At the ML-r2SCAN with HSE06 band edges level, interstitial S in SiO2 in P42/nmc (in the growth that favours it most) (remark: further charges may be stable) shows a midgap formation energy of 6.35 eV.

According to ML-r2SCAN+rVV10 with HSE06 band edges, Co on In's site in InSb in F-43m (in the growth that favours it most) (remark: further charges may be stable) has a midgap formation energy of 1.48 eV.

At the ML-r2SCAN with HSE06 band edges level, V on Cu's site in Cu2SiSeS2 in Imm2 (in the growth that favours it most) (remark: further charges may be stable) shows a midgap formation energy of 2.05 eV.

At the ML-r2SCAN with HSE06 band edges level, Se on Sb's site in Ga7AlSb8 in F-43m (in the growth that favours it most) (remark: further charges may be stable) shows a midgap formation energy of 0.98 eV.

According to ML-r2SCAN with HSE06 band edges, a S substitutional on P (S_{P}) in RhSbP in P21/c (under the most favorable growth conditions for the defect) (remark: further charges may be stable) has a midgap formation energy of 0.57 eV.

According to ML-r2SCAN with HSE06 band edges, a C substitutional on O (C_{O}) in alarsite (AlAsO4) (under the most favorable growth conditions for the defect) (remark: further charges may be stable) has a midgap formation energy of 6.29 eV.

At the ML model of the study of a defect (r2SCAN, against HSE06's band edges, with one trapped carrier's self-interaction removed) level, a Ta substitutional on W (Ta_{W}) in WO3 in Pnma (remark: further charges may be stable) shows a formation energy of the defect with the Fermi level at mid-gap, under growth conditions that favour it of 0.96 eV.

At the ML-r2SCAN with HSE06 band edges level, an Ag substitutional on Zn (Ag_{Zn}) in Hg2CdZnS4 in I-42m (under the most favorable growth conditions for the defect) (remark: further charges may be stable) shows a midgap formation energy of 0.60 eV.

According to ML-r2SCAN with HSE06 band edges, Sr on In's site in Sr3In2Si3O12 in Ia-3d (in the growth that favours it most) (remark: further charges may be stable) has a midgap formation energy of 0.75 eV.

At the ML-r2SCAN with HSE06 band edges level, In on Si's site in In2BeSiSe4 in Pmn21 (in the growth that favours it most) (remark: further charges may be stable) shows a midgap formation energy of 0.28 eV.

According to ML-r2SCAN+rVV10 with HSE06 band edges, Mg on In's site in AgIn2PSe2 in I-4m2 (in the growth that favours it most) (remark: further charges may be stable) has a midgap formation energy of 1.15 eV.

At the ML-r2SCAN+rVV10 with HSE06 band edges level, Y vacancy in Y5Be2Al5Zn3Se20 in Imma (in the growth that favours it most) (remark: further charges may be stable) shows a midgap formation energy of 1.94 eV.

According to ML-r2SCAN with HSE06 band edges, a vacant Li site (Vac_{Li}) in AgLiIn2Se4 in I-42m (under the most favorable growth conditions for the defect) (remark: further charges may be stable) has a midgap formation energy of 0.59 eV.

According to ML-r2SCAN with HSE06 band edges, a vacant Sr site (Vac_{Sr}) in SrSi(AsO4)2 in C2/m (under the most favorable growth conditions for the defect) (remark: further charges may be stable) has a midgap formation energy of 1.48 eV.

According to ML-r2SCAN+rVV10 with HSE06 band edges, a native Br interstitial (Br_{i}) in K2CdBr4 in I4/mmm (under the most favorable growth conditions for the defect) (remark: further charges may be stable) has a midgap formation energy of 0.90 eV.

At the ML model of the study of a defect (r2SCAN+rVV10, against HSE06's band edges) level, F on Se's site in Be3Zn4Hg3Se10 in Pmn21 (remark: further charges may be stable) shows a formation energy of the defect with the Fermi level at mid-gap, under growth conditions that favour it of 1.63 eV.

According to ML-r2SCAN+rVV10 with HSE06 band edges, Sb on Sn's site in Zn2Sn2As3P in C2 (in the growth that favours it most) (remark: further charges may be stable) has a midgap formation energy of 0.82 eV.

According to ML-r2SCAN with HSE06 band edges, a W substitutional on Pa (W_{Pa}) in Mg4Pa2S6O3 in P21/c (under the most favorable growth conditions for the defect) (remark: further charges may be stable) has a midgap formation energy of 1.91 eV.

According to ML-r2SCAN with HSE06 band edges, a vacant Se site (Vac_{Se}) in AgGaSe2 in I-42d (under the most favorable growth conditions for the defect) (remark: further charges may be stable) has a midgap formation energy of 1.78 eV.

According to ML-r2SCAN with HSE06 band edges, a La substitutional on Ca (La_{Ca}) in orthorhombic CaGe2O5 (under the most favorable growth conditions for the defect) (remark: further charges may be stable) has a midgap formation energy of -0.76 eV.

At the ML-r2SCAN+rVV10 with HSE06 band edges level, the B interstitial (B_{i}) in SrIn2S4 in Fddd (under the most favorable growth conditions for the defect) (remark: further charges may be stable) shows a midgap formation energy of 2.25 eV.

At the ML-r2SCAN with HSE06 band edges level, the S interstitial (S_{i}) in LiZrIrGe in F-43m (under the most favorable growth conditions for the defect) (remark: further charges may be stable) shows a midgap formation energy of 3.92 eV.

According to ML-r2SCAN with HSE06 band edges, the Li interstitial (Li_{i}) in Fr2PtP2 in Cmcm (under the most favorable growth conditions for the defect) (remark: further charges may be stable) has a midgap formation energy of 0.75 eV.

At the ML-r2SCAN with HSE06 band edges level, S on the K site (S_{K}) in KLuMg6S8 in Fm-3m (under the most favorable growth conditions for the defect) (remark: further charges may be stable) shows a midgap formation energy of 0.80 eV.

According to ML-r2SCAN with HSE06 band edges, Cd on the Ge site (Cd_{Ge}) in CdGeO3 in R-3 (under the most favorable growth conditions for the defect) (remark: further charges may be stable) has a midgap formation energy of 4.24 eV.

According to ML-r2SCAN with HSE06 band edges, a La substitutional on Ca (La_{Ca}) in CaY2S4 in Pnma (under the most favorable growth conditions for the defect) (remark: further charges may be stable) has a midgap formation energy of -1.20 eV.

According to an ML model of the study of a defect (r2SCAN, against HSE06's band edges), interstitial Ni in ZnCN2 in I-42d (remark: further charges may be stable) has a formation energy of the defect with the Fermi level at mid-gap, under growth conditions that favour it of 3.15 eV.

At the ML-r2SCAN+rVV10 with HSE06 band edges level, a vacant Mn site (Vac_{Mn}) in Mn3Al7Ga3As2Se3S12 in P-1 (under the most favorable growth conditions for the defect) (remark: further charges may be stable) shows a midgap formation energy of 0.99 eV.

At the ML-r2SCAN+rVV10 with HSE06 band edges level, Te on Sb's site in La3SbS6 in Cmc21 (in the growth that favours it most) (remark: further charges may be stable) shows a midgap formation energy of 0.70 eV.

At the ML-r2SCAN+rVV10 with HSE06 band edges level, a Si substitutional on In (Si_{In}) in AgZn2InTe4 in I-42m (under the most favorable growth conditions for the defect) (remark: further charges may be stable) shows a midgap formation energy of 0.65 eV.

According to ML-r2SCAN+rVV10 with HSE06 band edges, a vacant S site (Vac_{S}) in AgAlS2 in I-42d (under the most favorable growth conditions for the defect) (remark: further charges may be stable) has a midgap formation energy of 2.16 eV.

According to ML-r2SCAN+rVV10 with HSE06 band edges, In on the S site (In_{S}) in In2S3 in Cc (under the most favorable growth conditions for the defect) (remark: further charges may be stable) has a midgap formation energy of 1.01 eV.